Estimates from a network trained on simulations for known or invented materials (not calculations)

compound	space group	method	predicted band-gap energy [eV]
orthorhombic Ca2La2O5	#57	ML-HSE06 hybrid DFT	4.85
rhombohedral B2Mg2O7Sr2	#166	ML-HSE06 hybrid DFT	5.03
rhombohedral Au4BaMgO8	#146	ML-HSE06 hybrid DFT	3.15
orthorhombic In2S4Sn	#63	ML-HSE06 hybrid DFT	0.63